Estimates, from a fitted model

For each compound: ML-estimated fundamental gap [eV]; ML-estimated ε_0; ML-estimated Young's modulus [GPa]; ML-estimated volume per atom [Å³]
Cs19Hg7Se19H19N4O4 1.81 9.7 18.8 26.3
WGd2O6 4.05 18.3 162 13.19
Bi2Se2.48Te0.52 0.28 97 51 29.5
Eu3B2P4 0.74 14.5 91 21.1
Ga2ZnSiS6 3.57 9.3 68 20.9
Zn0.05Mg0.95Al2Se4 (I-4, no. 82) 3.77 7.8 54 24.8
FeZrS3 0.94 21.2 75 19.38
CGe3N5 3.75 8.7 127 13.61